formula & space group & system & theory & remark & result \\
\hline
SnGe8Si3Se24 & P41212 & - & ML-r²SCAN+rVV10 & - & predicted band gap 1.29 eV \\
Rh2Al9 & P21/c & - & ML-r²SCAN & - & predicted band gap 0.00 eV \\
Zr2Mn2Nb3SnO15 & Cc & - & ML-r²SCAN+U & - & mean electron mass 4.0 electron masses \\
Cu4GeS4 & P21/c & (010) surface & an ML model of the study of adsorption in HSE06 (starting from r²SCAN's structures) & - & adsorption energy of S by HSE06 0.90 eV \\
La2GeTe4 & C2/m & Al-for-Ge substitution (Al_Ge), in the growth that favours it most & ML-r²SCAN+rVV10 with HSE06 band edges & further charges may be stable & formation energy with Fermi level in mid gap 0.68 eV \\
RbFe3(SO4)2(OH)6 & R-3m & - & ML-r²SCAN+U & - & mean electron mass 6.9 electron masses \\
ilmenite-type CaSnO3(0001)/hexagonal BeO(0001)B interface, coincidence cell 2 & - & - & ML-r²SCAN+rVV10 with HSE06 band edges & - & valence offset (film less substrate) -0.26 eV \\
Sr2CaWO6 & I4/m & Li on Ca's site & ML-r²SCAN with HSE06 band edges & further charges may be stable & transition level above valence band (+1/0) 1.09 eV \\
Mn4PtMg & P4/mmm & (0 0 1)-oriented surface & ML-r²SCAN & - & work function 3.35 eV \\
face-centered cubic Au & - & Ti in dilute solid solution & ML-r²SCAN & - & heat of solution from its element -1.16 eV \\
a-Si0.39Al0.37B0.24O0.96N0.49 & - & - & ML-r²SCAN+rVV10 & a learned potential made the glass & formation energy -2.25 eV/atom \\
β-Ga0.5Al1.5O3/β-AlGa0.5In0.5O3 heterojunction, coherently strained to (−201)-oriented β-Al0.25Ga1.75O3 & - & - & an ML model of a dielectric-dependent hybrid with spin–orbit coupling & this method failed a lab check & hole barrier from the first layer into the second -0.62 eV \\